Values estimated by a neural network for real and hypothetical materials (not simulated directly):

Ga4Ni6Y (space group P-6m2), (20-21) facet by ML-RPBE -> adsorption energy of H by RPBE -0.7 eV
PdHfW3O12 (space group P213), (100) surface by ML-DFT (r2SCAN) -> adsorption energy of OH by r2SCAN 0.6 eV
B4HfLaRh4 (space group P3m1), (0001) facet by ML-RPBE -> adsorption energy of H by RPBE -0.5 eV
Au4CaGa2 (space group I4/mmm), (102) facet by an ML model of the study of adsorption in HSE06+D4 (starting from r2SCAN's structures) -> adsorption energy of OH by HSE06+D4 -0.8 eV
Ba5Br5Cd2Co2Sn (space group P63/mmc), (0001) facet by an ML model of the study of adsorption in HSE06+D4 (starting from r2SCAN's structures) -> adsorption energy of H by HSE06+D4 -0.3 eV
Ca2IrO6Ru (space group C2/m), (310) facet by ML-DFT (r2SCAN) -> adsorption energy of H2O by r2SCAN -1.2 eV
CsMnSe2 (space group I-42d), (102) facet by ML-DFT (r2SCAN) -> adsorption energy of H by r2SCAN -0.1 eV
CoLaNi2 (space group R3m), (10-17) facet by an ML model of the study of adsorption in HSE06+D4 (starting from r2SCAN's structures) -> adsorption energy of S by HSE06+D4 -3.2 eV
CeN2Ti (space group R-3m), (10-14) facet by an ML model of the study of adsorption in HSE06+D4 (starting from r2SCAN's structures) -> adsorption energy of S by HSE06+D4 -1.9 eV
B3VZr (space group Cmcm), (110) facet by ML-RPBE -> adsorption energy of HCOO by RPBE -2.7 eV
MoRu2Ti (space group Fm-3m), (110) facet by ML-BEEF-vdW, on RPBE's structures -> adsorption energy of CO by BEEF-vdW -1.9 eV
Zr5Co2Cu (space group I4/mcm), (321) surface by ML-RPBE -> adsorption energy of N by RPBE -2.4 eV
Sr3InN (space group Pm-3m), (110) surface by ML-RPBE -> adsorption energy of H by RPBE -0.7 eV
Al2CFe6 (space group P4/mmm), (001) facet by ML-DFT (r2SCAN) -> adsorption energy of H by r2SCAN -0.5 eV
Ca3Ge7Ir8Si (space group Amm2), (111) facet by ML-BEEF-vdW, on RPBE's structures -> adsorption energy of CO by BEEF-vdW -1.9 eV
Se3Sr2Y (space group I4/mmm), (001) facet by ML-RPBE -> adsorption energy of N by RPBE 0.7 eV
Ga2Ti (space group Cmcm), (131) facet by an ML model of the study of adsorption in HSE06+D4 (starting from r2SCAN's structures) -> adsorption energy of H by HSE06+D4 -0.5 eV
AuGa3Pd (space group Immm), (001) facet by an ML model of the study of adsorption in HSE06+D4 (starting from r2SCAN's structures) -> adsorption energy of CO by HSE06+D4 -0.4 eV
GaLuTe3 (space group Pnma), (121) facet by ML-DFT (r2SCAN) -> adsorption energy of H by r2SCAN 0.6 eV
S8Ta4Y (space group P63/mmc), (10-10) facet by ML-RPBE -> adsorption energy of OH by RPBE -1.9 eV
Ba2Li3Zr2Bi4Sb2 (space group P-3m1), (0001) surface by an ML model of the study of adsorption in HSE06+D4 (starting from r2SCAN's structures) -> adsorption energy of H by HSE06+D4 0.1 eV
S12Si3Tb4 (space group P21/c), (100) facet by ML-RPBE -> adsorption energy of H by RPBE 1.1 eV
TeTl2 (space group Fm-3m), (111) facet by ML-DFT (r2SCAN) -> adsorption energy of O by r2SCAN 1.5 eV
NiScZn4 (space group C2/m), (11-2) facet by ML-RPBE -> adsorption energy of N by RPBE -0.6 eV
Y5Co2B6 (space group R-3m), (01-12) surface by ML-RPBE -> adsorption energy of C by RPBE 1.2 eV
Ag2NiSe4Si (space group Pmn21), (010) facet by an ML model of the study of adsorption in HSE06 (starting from r2SCAN's structures) -> adsorption energy of O by HSE06 2.1 eV
CuFeGa2 (space group P4/mmm), (110) facet by ML-RPBE -> adsorption energy of H by RPBE 0.0 eV
GePd4Sc3 (space group Im-3m), (110) facet by ML-RPBE -> adsorption energy of N by RPBE -1.0 eV
As2BiY (space group R-3m), (10-14) facet by ML-DFT (r2SCAN) -> adsorption energy of C by r2SCAN 4.0 eV
Mn5N5Ti5V3Zr2 (space group Cm), (110) facet by an ML model of the study of adsorption in HSE06+D4 (starting from r2SCAN+rVV10's structures) -> adsorption energy of S by HSE06+D4 -3.6 eV
Os3RuSi4 (space group Im-3m), (211) facet by an ML model of the study of adsorption in HSE06 (starting from r2SCAN's structures) -> adsorption energy of H by HSE06 -0.6 eV
CaAu2Ga3 (space group C2/m), (11-3) surface by an ML model of the study of adsorption in HSE06 (starting from r2SCAN's structures) -> adsorption energy of OH by HSE06 -0.9 eV